Compound & Space group & Method & K0 [GPa] \\
\hline
Ba2PBr & R-3m & ML-DFT (r2SCAN) & 28.4 \\
O6PH2 & P4/mmm & ML-DFT (r2SCAN) & 47.8 \\
Mg4Ta2WO12 & R-3 & ML-DFT (r2SCAN) & 166 \\
LiTi8W2N10 & Pm & ML-DFT (r2SCAN) & 287 \\
BaZnFe2CuP5 & P4/mmm & ML-DFT (r2SCAN) & 89 \\
Li4NiGe2O7 & Cc & ML-r²SCAN+U & 85 \\
Si3C4As & P-43m & ML-DFT (PBEsol) & 199 \\
Sm2Co5B2 & Cmcm & ML-DFT (r2SCAN) & 142 \\